formula & space group & case & theory & result \\
\hline
LaAuSi & P-62m & (10-10) surface & ML-DFT (r2SCAN) & azimuthally averaged tensile surface stress 0.67 N/m \\
SnAl$_3$Be$_4$Cs$_2$F$_{23}$ & P1 & - & ML-r2SCAN shifted to the HSE06 gap & refractive index extrapolated to infinite wavelength 1.370 \\
AlRu$_5$Mo$_4$ & P4/mmm & - & ML-DFT (r2SCAN) & saturation magnetization 0.052 T \\
Sc2Se2O & Cmcm & - & ML-DFT (r2SCAN) & polaronic hole mass 0.51 mₑ \\
SnCoAgO$_4$ & Imma & (001)-oriented surface, from the bulk band edges & ML-r2SCAN+U & EA 4.50 eV \\
Pd$_2$Zr$_3$ & I4/mmm & - & ML-DFT (r2SCAN) & real part of the relative permittivity at 633 nm -7.2 \\
RuSc$_3$N$_2$ & Pnma & - & ML-DFT (r2SCAN) & electronic density of states at the Fermi level N(E$_F$) 0.321 per eV per atom \\
GaY$_5$Te$_4$ & I4 & - & ML-r2SCAN+rVV10 & reflectance at 550 nm 30.5 % \\
Mg$_2$Ba$_2$P$_2$O & P6$_3$/mmc & - & ML-DFT (r2SCAN) & bulk modulus B 59 GPa \\
In$_2$PtSc$_3$ & P4/mmm & - & ML-DFT (r2SCAN) & N(E$_F$) 0.548 per eV per atom \\
Au$_2$Ta$_8$Zr$_2$CN$_2$ & Pm & neutral missing Au atom (VAu) & ML-DFT (r2SCAN) & change in net magnetic moment per vacancy -0.001 Bohr magnetons \\
TlBiS$_2$(01$\bar{1}$2) [R$\bar{3}$m]/LaCuOSe(102) [P4/nmm] heterojunction & - & - & ML-r2SCAN+rVV10 with HSE06 band edges & conduction band discontinuity ΔE$_c$ (positive if higher in TlBiS$_2$) -2.37 eV \\
barium molybdate & P2$_1$3 & - & ML-r2SCAN+U+rVV10 & predicted smallest valence-to-conduction band separation at the same k-point 4.82 eV \\
TiMnCa$_2$P$_4$ & P2/m & - & ML-DFT (r2SCAN) & mean sound speed 4.40 km/s \\
InFe$_8$Si$_2$ & C2/m & - & ML-DFT (r2SCAN) & reflectance at 450 nm 49.8 % \\
Mg2Be2SnS6 & Cc & - & ML-r2SCAN+rVV10 shifted to the HSE06 gap & direct absorption onset at α = 1 μm⁻¹ 3.27 eV \\